cubic ordered PdGa0.5In0.5(1 1 0) surface [Fm-3m] / ML-DFT-r2SCAN / WF: 4.63 eV
Ti2Ga3/cadmium sulfide (0001) interface / ML-DFT-r2SCAN / interfacial energy γ: 0.06 J/m²
amorphous As-Ga-S (28 at.% Ga and 21 at.% S, balance As) / ML-r²SCAN+rVV10 (remark: a learned potential made the glass) / E_form: -0.28 eV atom⁻¹
orthorhombic MoO(OH) [Pmn2_1] / ML-DFT-HSE06 / optical permittivity ε_opt: 4.93
Mg2VO4 [I41/amd], (110) surface, from the bulk band edges / ML-r²SCAN+U / valence band maximum below the vacuum level: 4.70 eV
Pnma Sb2S3(100) on I4/mmm SnF4(001) / ML-r²SCAN+rVV10 (remark: this method failed a lab check) / W_sep: 0.18 J/m²
tetragonal SnSbO4 [I4_1md] / ML-DFT-r2SCAN / electrical resistivity at 300 K: 33.8 μΩ·cm
tetragonal Hf6Ge(1 1 2) surface [I4/mcm] / ML-DFT-r2SCAN / γ_surf: 1.98 J/m²
crystalline molybdenum monocarbide/amorphous hafnium silicate stack / ML-DFT-r2SCAN (remark: a learned potential made the glass) / unrelaxed W_ad: 0.88 J/m²
tetragonal Cu16TcB15S32 [P-4], point defect O_S / ML-r²SCAN+rVV10 with HSE06 band edges (remark: further charges may be stable) / charge-state transition level (0/-1) referenced to the VBM: 1.71 eV
Ba2GeSe2S2 [Ama2], (010) surface / ML-DFT-PBEsol / γ_surf: 0.39 J/m²
InAs/In0.5Al0.5As on GaSb(001) / ML-HSE06+SOC (remark: this method failed a lab check) / E_c(In0.5Al0.5As) - E_c(InAs): 0.62 eV